Values estimated by a neural network for real and hypothetical materials (not calculations)

formula	symmetry	system	theory	remark	result
In0.1875Al0.5Ga0.3125Sb/GaSb on InAs0.9375Sb0.0625(001)	-	-	ML-HSE06 + SOC	this method failed a lab check	electron barrier from the first layer into the second -0.40 eV
C$_{12}$H$_{14}$N$_{2}$O$_{10}$U	P$\bar{1}$	-	ML-r2SCAN+rVV10	-	formation energy -0.78 eV per atom
Na2MgSnS4	I-42m	(001) surface	ML-r2SCAN meta-GGA	-	ionization potential 4.76 eV
junction between β-Al$_{0.25}$In$_{0.25}$Ga$_{1.5}$O$_{3}$ and β-(Al$_{x}$In$_{1-x}$)$_{2}$O$_{3}$ (x = 0.75) on a (001) β-Ga$_{2}$O$_{3}$ substrate	-	-	an ML model of a dielectric-dependent hybrid + SOC	this method failed a lab check	hole barrier from the first layer into the second 0.29 eV
amorphous Co62Si35Zr3	-	-	ML-r2SCAN meta-GGA	a learned potential made the glass	formation energy -0.23 eV/atom
PaSBr$_{3}$	C2/m	-	ML-r2SCAN+rVV10	-	mean electron effective mass 24.6 electron masses
B$_{21.8}$Si$_{21.8}$O$_{16.9}$N$_{39.5}$ glass	-	-	ML-r2SCAN+rVV10	a learned potential made the glass	formation energy -1.45 eV/atom
CrB-type TaB(010)/cubic CaSe(100)	-	-	ML-r2SCAN+rVV10 with HSE06 band edges	this method failed a lab check	electron barrier 0.27 eV
orthorhombic BaI$_{2}$(001)/cuprite Cu$_{2}$O(111) interface	-	-	ML-r2SCAN+rVV10 with HSE06 band edges	-	valence offset (film less substrate) -1.26 eV
Mo$_{3}$Si/ZnS(001) metal-semiconductor junction	-	-	ML-r2SCAN meta-GGA	-	interface energy 1.47 J/m²
NbZrN$_{2}$ (0001) surface	R$\bar{3}$m	-	ML-DFT (PBEsol)	-	surface energy 2.77 J/m²
Ag$_{2}$Ti$_{2}$Ba$_{5}$F$_{20}$ (100) surface	Pm	-	ML-r2SCAN+rVV10	-	surface energy 0.50 J/m²
Si$_{4}$BiPb (1$\bar{1}$4) surface	P$\bar{1}$	-	ML-DFT (PBEsol)	-	work function 4.23 eV
Ti4P3 on InAlAs2(001)	-	-	ML-r2SCAN meta-GGA	-	interface energy 0.79 J/m²
bilayer In2Te3	-	-	ML-r2SCAN+rVV10	this method failed a lab check	work of separation 0.263 J/m²
yttrium oxide	Pnma	point defect $\mathrm{F_{O}}$, at the chemical potential limit most favorable to the defect	ML-r2SCAN with HSE06 band edges	further charges may be stable	formation energy with Fermi level in mid gap -1.87 eV
HfK$_{2}$Cl$_{5}$F	I4mm	-	ML-r2SCAN+rVV10	-	mean electron effective mass 1.72 electron masses
Y$_{21.1}$Ga$_{19}$Ti$_{2.1}$O$_{45.1}$N$_{12.7}$ glass	-	-	ML-r2SCAN meta-GGA	a learned potential made the glass	formation energy -2.58 eV/atom
potassium aurate	P2$_{1}$/c	point defect $\mathrm{Va_{O}}$	ML-r2SCAN with HSE06 band edges	further charges may be stable	transition level above valence band (0/-1) 2.42 eV
ZrHgAg$_{2}$Se$_{2}$Te$_{2}$	P1	-	ML-r2SCAN+rVV10	-	formation energy -0.50 eV per atom
BaSi$_{7}$As$_{10}$	P1	point defect $\mathrm{C_{As}}$	ML-r2SCAN with HSE06 band edges	further charges may be stable	transition level above valence band (0/-1) 0.09 eV
InLiK$_{2}$As$_{2}$	Cmce	point defect $\mathrm{Sc_{K}}$	ML-r2SCAN+rVV10 with HSE06 band edges	further charges may be stable	transition level above valence band (+1/0) 1.25 eV
titanium tantalum silicon oxide glass (Ti$_{0.48}$Ta$_{0.35}$Si$_{0.17}$O$_{2.175}$)	-	-	ML-r2SCAN with HSE06's shift	a learned potential made the glass; this method failed a lab check	predicted Tauc gap 4.30 eV
F-43m ScNiBi(110) on F-43m ZnSe(110)	-	-	ML-r2SCAN+rVV10	this method failed a lab check	work of separation 1.12 J/m²
Tl(10$\bar{1}$0)/1L ZrS$_{2}$	-	-	ML-r2SCAN+rVV10	-	unrelaxed work of separation 0.56 J/m²
SnZnNaSb (102) surface	P2$_{1}$	-	ML-r2SCAN+rVV10	-	surface energy 0.56 J/m²
Si-H-O glass (38 at.% H and 9 at.% O, balance Si, ρ = 2.170 g/cm³)	-	-	ML-r2SCAN+rVV10	a learned potential made the glass	Young's modulus 76 GPa
In$_{3}$AuSe$_{5}$	C222	neutral point defect $\mathrm{Va_{Au}}$, Au-rich limit	ML-r2SCAN+rVV10	-	formation energy 0.41 eV
Y$_{2}$Al	I4/mcm	-	ML-r2SCAN meta-GGA	-	resistivity at 300 K 70 μΩ cm
Zn/AlGaN$_{2}$(000$\bar{1}$) metal-semiconductor junction	-	-	ML-r2SCAN with HSE06 band edges	this method failed a lab check	electron barrier 2.19 eV
film of crystalline TaNbC$_{2}$ on a-ZrO$_{2}$	-	-	ML-r2SCAN meta-GGA	a learned potential made the glass	unrelaxed work of separation 1.93 J/m²
InK$_{6}$Te$_{4}$Cl	P6$_{3}$mc	-	ML-r2SCAN and r2SCAN+rVV10	-	static dielectric constant 7.3